Estimates for ideal, clean interfaces

ML-r2SCAN+rVV10 run on tetragonal PdHg (110)/orthorhombic Sr₂Nb₂O₇ (010) (remark: this method failed a lab check: work of separation) finished: work of separation = 0.5 J/m²
ML-r2SCAN+rVV10 run on tetragonal TiH₂ (112)/rhombohedral CsICl₂ (10-11) (remark: this method failed a lab check: work of separation) finished: work of separation = 1.9 J/m²
ML-r2SCAN+rVV10 run on pyrite-type CuS₂ (100)/SnSe (010) [Cmcm] (remark: this method failed a lab check: work of separation) finished: work of separation = 0.5 J/m²
ML-r2SCAN+rVV10 run on V₂C (110)/Ag (111) interface (remark: this method has passed no lab check, and failed one on pairs that react) finished: work of separation = 2.5 J/m²
ML-r2SCAN+rVV10 run on R-3m RbErO2(10-14) on R-3m RbLaSe2(0001) finished: work of separation = 0.3 J/m²
ML-r2SCAN+rVV10 run on α-Ti₃AlC₂ (0001)/orthorhombic SiS₂ (010) (remark: this method failed a lab check: work of separation) finished: work of separation = 2.8 J/m²
ML-r2SCAN+rVV10 run on cubic Sc₃InN (100)/cubic MgRh₂O₄ (100) (remark: this method failed a lab check: work of separation) finished: work of separation = 6.1 J/m²
ML-r2SCAN+rVV10 run on hexagonal LaGa₂ (0001)/tetragonal CuAl₂ (110) finished: work of separation = 2.3 J/m²
ML-r2SCAN+rVV10 run on cubic K₂SnCl₆ (110)/cubic Ge (110) finished: work of separation = 0.7 J/m²
ML-r2SCAN+rVV10 run on tetragonal NbP (001)/MoSi2-type OsAl₂ (001) (remark: this method failed a lab check: work of separation) finished: work of separation = 3.6 J/m²
ML-r2SCAN+rVV10 run on hexagonal Tc (0001)/λ-LaBO₃ (100) (remark: this method failed a lab check: work of separation) finished: work of separation = 1.5 J/m²
ML-r2SCAN+rVV10 run on P-6m2 MoP(10-11) on I4/mmm ZrH2(101) finished: work of separation = 3 J/m²
ML-r2SCAN+rVV10 run on Sc₂Si₂O₇ (110)/Nb (110) interface (remark: this method failed a lab check: a work of adhesion's change between two substrates) finished: work of separation = 1.5 J/m²
ML-r2SCAN+rVV10 run on cubic SiC₂N₄ (110)/tetragonal AlGaAs₂ (100) [zincblende (110)] finished: work of separation = 0.9 J/m²
ML-r2SCAN+rVV10 run on TaN (10-10) [P-62m]/rhombohedral Ba₃As₂O₈ (0001) (remark: this method failed a lab check: work of separation) finished: work of separation = 2.1 J/m²
ML-r2SCAN+rVV10 run on orthorhombic antiperovskite Ba₃GeO (010)/hexagonal MgTe (11-20) finished: work of separation = 0.9 J/m²
ML-r2SCAN+rVV10 run on hexagonal Ru (0001)/hexagonal PtSn (10-10) finished: work of separation = 2.6 J/m²
ML-r2SCAN+rVV10 run on ferroelectric orthorhombic ZrO₂ (110)/cubic CsAu (110) finished: work of separation = 0.8 J/m²
ML-r2SCAN+rVV10 run on tetragonal CuAu (001)/cubic LaSn₃ (100) finished: work of separation = 2.4 J/m²
ML-r2SCAN+rVV10 run on I4/mmm Cs2HgO2(001) on F-43m BeTe(110) finished: work of separation = 0.2 J/m²
ML-r2SCAN+rVV10 run on Sn-terminated CaSnO₃ (010)/TiN (001) interface (remark: this method failed a lab check: a work of adhesion's change between two substrates) finished: work of separation = 2.2 J/m²
ML-r2SCAN+rVV10 run on Ta₂Si (101)/Ti (0001) interface (remark: this method has passed no lab check, and failed one on pairs that react) finished: work of separation = 4.8 J/m²
ML-r2SCAN+rVV10 run on β-Mg₂Si (111)/cubic AlP (111)A finished: work of separation = 1.3 J/m²
ML-r2SCAN+rVV10 run on Nb(110) on Mg-ended MgB2(0001) (aluminium diboride structure) (remark: this method has passed no lab check, and failed one on pairs that react) finished: work of separation = 2.9 J/m²
ML-r2SCAN+rVV10 run on marcasite-type CuSe₂ (010)/tetragonal Ni₃P (100) finished: work of separation = 1.8 J/m²
ML-r2SCAN+rVV10 run on NiAl(110) on OsO2(110) (rutile structure) (remark: this method has passed no lab check, and failed one on pairs that react) finished: work of separation = 2.5 J/m²
ML-r2SCAN+rVV10 run on fluorite-type NiSi₂ (110)/tetragonal CoPt (001) finished: work of separation = 4.1 J/m²
ML-r2SCAN+rVV10 run on spinel ZnCr₂O₄ (100)/tetragonal SnF₄ (001) finished: work of separation = 1.6 J/m²
ML-r2SCAN+rVV10 run on P63/mmc Ti2GaC(0001) on Fd-3m YRh2(111) finished: work of separation = 3.6 J/m²
ML-r2SCAN+rVV10 run on cubic Laves phase YPt₂ (110)/cubic Nb₃Pt (110) finished: work of separation = 4.8 J/m²
ML-r2SCAN+rVV10 run on hexagonal YB₂ (11-20)/δ-UO₃ (100) (remark: this method failed a lab check: work of separation) finished: work of separation = 2.7 J/m²
ML-r2SCAN+rVV10 run on cubic BaSe (100)/orthorhombic Ag₂GeO₃ (001) finished: work of separation = 1.2 J/m²